# Properties predicted by machine learning for real and hypothetical materials

Calculations on the (0 0 1) face of Na2CuO2 [C2/m] (from the bulk band edges) with ML-HSE06 hybrid DFT yield an ionization potential (IP) of 3.2 eV. With ML-r2SCAN+rVV10 with HSE06 band edges, we obtain for antisite Ti on the Zr sublattice in Ti3ZrS8 [R-3m] (growth conditions most conducive to defect formation) (remark: further charges may be stable) a formation energy with the Fermi level at midgap of 0.1 eV. With ML-r2SCAN+rVV10, we obtain for PdF4(100)/WS2(0001), fit 2 (remark: this method failed a lab check) a work of separation W_sep of 0.6 J/m^2. With an ML model of a dielectric-dependent hybrid with spin–orbit coupling, we obtain for the Ba0.5Ca0.5HfO3/Y0.5Bi0.5GaO3 heterojunction on a (001) K0.5Ag0.5Ta0.25Sb0.75O3 substrate (remark: this method failed a lab check) a valence band offset Ev(Ba0.5Ca0.5HfO3) − Ev(Y0.5Bi0.5GaO3) of -1.3 eV. Calculations on Pt(110)/Sr2TiO4(001) with ML-r2SCAN+rVV10 (remark: this method failed a lab check) yield a work of separation W_sep of 1.7 J/m^2. Calculations on Mg2Ti(CN2)N2 [R-3m] with ML-r2SCAN+rVV10 yield a modulus of rigidity (G) of 66 GPa. With ML-HSE06 hybrid DFT, we obtain for Sr6GaN5 [P63/mcm] a predicted bandgap of 1.2 eV. Calculations on AgCuGa2Se4 [I-4] with ML-HSE06 hybrid DFT yield an E_f of -0.6 eV atom⁻¹. With ML-r2SCAN+rVV10, we obtain for HTaTeO5 [P21/c] (remark: without LO-TO splitting) a highest phonon wavenumber at q = 0 (without LO–TO splitting) of 3336 1/cm. With ML-r2SCAN meta-GGA, we obtain for Ge and Si on each other's sites in Zn2GeSiF4 [I-4] (charge: 0) an energy cost of swapping two nearby atoms of 0.3 eV. Calculations on the (11-2) surface of Hf3Nb13In [P21/m] with ML-r2SCAN meta-GGA yield a specific surface energy of 2.1 J/m^2. With ML-r2SCAN meta-GGA, we obtain for amorphous SiO2/HfO2 with an oxide layer of 50% Po and 50% Y, at 3.6×10¹⁴ cations/cm² (remark: a learned potential made the glass; this method failed a lab check; the HfO2 is largely crystalline) a shift in threshold voltage of -0.74 V. Calculations on the (11-21) face of Ni6SiS2 [P-62m] with ML-RPBE yield a RPBE adsorption energy of H of -0.5 eV. Calculations on La4Ni3Si [Pmm2] with ML-r2SCAN meta-GGA yield a predicted bandgap of 0.0 eV. With ML-r2SCAN meta-GGA, we obtain for SrCa2Co [Cmcm] a plasma frequency of 2.0 eV. With ML-r2SCAN meta-GGA, we obtain for CdPt on amorphous SiO2 (remark: a learned potential made the glass; this method failed a lab check) an effective work function of the metal on the dielectric of 4.0 eV. Calculations on Au(111) bonded to LaGaO3(120) with ML-r2SCAN+rVV10 (remark: this method failed a lab check) yield a work of separation W_sep of 0.8 J/m^2. Calculations on I4122 CdAs2(100) on I4/mmm SrO2(001) with ML-r2SCAN+rVV10 (remark: this method failed a lab check) yield a work of separation W_sep of 0.5 J/m^2. Calculations on Mg5B3 [Cmcm] with ML-r2SCAN meta-GGA yield a plasma frequency of 4.7 eV. Calculations on AuMnHP3O10 [C2] with ML-r2SCAN+U yield an effective mass of electrons of 2.3 m0. Calculations on melt-quenched amorphous Ge-Ta-Zr-O (cation ratio Ge:Ta:Zr = 50:25:25) with ML-r2SCAN+rVV10 (remark: a learned potential made the glass) yield an elastic modulus of 76 GPa. Calculations on the (0001) face of YNi2Si [P63/mmc] with ML-r2SCAN+rVV10 yield a specific surface energy of 1.8 J/m^2. With ML-HSE06 with spin–orbit coupling, we obtain for the In0.125Al0.875As0.1875Sb0.8125/In0.625Al0.375As heterojunction on a (001) InP substrate (remark: this method failed a lab check) a conduction band offset Ec(In0.625Al0.375As) − Ec(In0.125Al0.875As0.1875Sb0.8125) of -0.6 eV. Calculations on Ag(111) on LiTaO3(10−10) (lithium niobate structure) with ML-r2SCAN+rVV10 with HSE06 band edges yield a barrier height ΦBn of 1.5 eV. Calculations on Ge5AgAu4 [Pmmm] with ML-r2SCAN meta-GGA yield a plasma frequency of 6.0 eV. With ML-r2SCAN+rVV10, we obtain for Cd2SbBr [I-42d] an effective mass of electrons of 0.11 m0. With ML-r2SCAN meta-GGA, we obtain for MgInAlSiO6 [P21] an E_f of -2.7 eV atom⁻¹. With ML-HSE06 with spin–orbit coupling, we obtain for In0.5Al0.5P/Al0.0625Ga0.9375As0.75Sb0.25 on GaAs(001) (remark: this method failed a lab check) a valence band offset Ev(In0.5Al0.5P) − Ev(Al0.0625Ga0.9375As0.75Sb0.25) of -1.1 eV. Calculations on Pm substituting for Mg in double perovskite lanthanum magnesium titanate with ML-r2SCAN with HSE06 band edges (remark: further charges may be stable; 4f levels left out) yield a (+/0) donor level above the valence band of 4.3 eV. With ML-r2SCAN meta-GGA, we obtain for amorphous niobium-cobalt-silicon (53 at.% Nb, 26 at.% Co and 21 at.% Si) (remark: a learned potential made the glass) a density (d) of 7.8 g cm⁻³. With ML-r2SCAN with hybrid band edges, we obtain for amorphous Sc0.7Ti0.3O1.65/GaN (remark: a learned potential made the glass; this method failed a lab check) a ΔEc (Sc0.7Ti0.3O1.65 minus GaN) of 1.3 eV. With ML-r2SCAN+rVV10, we obtain for Ru(0001) on MoB2(10−14) (rhombohedral MoB2 structure) (remark: this method failed a lab check) a work of separation W_sep of 4.4 J/m^2.